Estimated by a model fitted to DFT

[surrogate r²SCAN+rVV10] Sr(111) on V2O5(001) (shcherbinaite structure) (remark: this method failed a lab check: a work of adhesion's change between two substrates): interfacial work of separation = 3.1 J m-2
[surrogate r²SCAN+rVV10] P63/mmc Sc2O2S(0001) on P-31m PbSb2O6(11-20): interfacial work of separation = 1.4 J m-2